Estimated by a model fitted to DFT

Task: estimate the estimated hybrid DFT (HSE06) result for an In–Ta defect pair (In_Y–Ta_Y) in bixbyite yttria (remark: shallow levels aren't counted).
Answer: (−2/−1) double acceptor level above the valence band 5.39 eV